Surrogate-model predictions

rhombohedral nickel subsulfide (10-11)/tetragonal NbGa3(001) | ML-predicted r²SCAN+rVV10 | work of separation 1.84 J/m²
orthorhombic iron diphosphide (101)/tetragonal strontium molybdate (001) | ML-predicted r²SCAN+rVV10 | work of separation 0.7 J/m²
cubic lanthanum hexaboride (111)/hexagonal Pt2Si3(0001) | ML-predicted r²SCAN+rVV10 | work of separation 1.94 J/m²
hexagonal Zr5Al3C(10-10)/orthorhombic zirconium digermanide (021) | ML-predicted r²SCAN+rVV10 | work of separation 2.86 J/m²
orthorhombic dimolybdenum carbide (101)/rhombohedral Pt3Te4(0001) | ML-predicted r²SCAN+rVV10 | work of separation 2.12 J/m²
tetragonal barium peroxide (001)/cubic silicon(110) | ML-predicted r²SCAN+rVV10 | work of separation 2.92 J/m²
Pm-3m LaSn3(100) on Pm-3n Mo3Si(110) | ML-predicted r²SCAN+rVV10 | work of separation 3.38 J/m²
cubic zinc telluride (111)B/rhombohedral manganese titanate (0001) | ML-predicted r²SCAN+rVV10 | work of separation 0.78 J/m²
cubic lithium(100)/tetragonal Ta3B2(100) | ML-predicted r²SCAN+rVV10 | work of separation 2.3 J/m²
cubic ScPt3(100)/tetragonal iron platinum (001) | ML-predicted r²SCAN+rVV10 | work of separation 5.58 J/m²
P-3m1 Co2AlSi2(11-20) on Pm-3m ErMg(110) | ML-predicted r²SCAN+rVV10 | work of separation 3.06 J/m²
hexagonal rhodium monotelluride (10-10)/tetragonal zinc tin arsenide (110) | ML-predicted r²SCAN+rVV10 (remark: this method failed a lab check: work of separation) | work of separation 1.23 J/m²
cubic molybdenum(110)/orthorhombic germanium monosulfide (100) | ML-predicted r²SCAN+rVV10 (remark: this method failed a lab check: work of separation) | work of separation 2.06 J/m²
I4/mmm In(110) on Fddd TiSi2(010) | ML-predicted r²SCAN+rVV10 | work of separation 1.61 J/m²
tetragonal molybdenum dioxide (101)/tetragonal copper aluminum diselenide (103) | ML-predicted r²SCAN+rVV10 (remark: this method failed a lab check: work of separation) | work of separation 1.62 J/m²
cubic niobium monoxide (100)/tetragonal Sr4As2O(001) | ML-predicted r²SCAN+rVV10 (remark: this method failed a lab check: work of separation) | work of separation 1.62 J/m²
cubic vanadium(110)/cubic LaMg3(100) | ML-predicted r²SCAN+rVV10 | work of separation 2.54 J/m²
tetragonal titanium hydride (101)/tetragonal diiron boride (101) | ML-predicted r²SCAN+rVV10 | work of separation 3.39 J/m²
hexagonal Ta2AlC(0001)/tetragonal ditungsten boride (211) | ML-predicted r²SCAN+rVV10 | work of separation 6.15 J/m²
tungsten(110) [Pm-3n]/monoclinic scandium tantalate (110) | ML-predicted r²SCAN+rVV10 (remark: this method failed a lab check: work of separation) | work of separation 2.21 J/m²
cubic ZrRh3(100)/hexagonal Al5C3N(0001) | ML-predicted r²SCAN+rVV10 (remark: this method failed a lab check: work of separation) | work of separation 3 J/m²
cubic copper(111)/orthorhombic aluminum tantalate (010) | ML-predicted r²SCAN+rVV10 (remark: this method failed a lab check: work of separation) | work of separation 1 J/m²
I4/m Ti4O5(100) on Im-3m Mo(110) | ML-predicted r²SCAN+rVV10 | work of separation 3.46 J/m²
Pm-3m TiRu(100) on Fm-3m BaO(100) | ML-predicted r²SCAN+rVV10 (remark: this method failed a lab check: work of separation) | work of separation 1.36 J/m²
orthorhombic scandium monogermanide (111)/trigonal lanthanum oxysulfide (0001) | ML-predicted r²SCAN+rVV10 (remark: this method failed a lab check: work of separation) | work of separation 1.01 J/m²
P63/mmc Cd(10-10) on P-6m2 ZrTe(10-10) | ML-predicted r²SCAN+rVV10 | work of separation 0.61 J/m²
cubic lutetium monosulfide (100)/rhombohedral sodium yttrium sulfide (10-14) | ML-predicted r²SCAN+rVV10 (remark: this method failed a lab check: work of separation) | work of separation 0.49 J/m²
orthorhombic Ru5Si3(100)/orthorhombic lead bromide (001) | ML-predicted r²SCAN+rVV10 (remark: this method failed a lab check: work of separation) | work of separation 1.12 J/m²
orthorhombic indium monosulfide (010)/orthorhombic dicesium trisulfide (110) | ML-predicted r²SCAN+rVV10 | work of separation 0.32 J/m²
P213 RhSi(100) on F-43m CdTe(100) | ML-predicted r²SCAN+rVV10 (remark: this method failed a lab check: work of separation) | work of separation 1.03 J/m²
Pm-3m YZn(110) on C2/m MgMoO4(010) | ML-predicted r²SCAN+rVV10 (remark: this method failed a lab check: work of separation) | work of separation 0.69 J/m²
antimony(0001)/N-terminated Ti3AlN(001) | ML-predicted r²SCAN+rVV10 (remark: this method has passed no lab check, and failed one on pairs that react) | work of separation 1.87 J/m²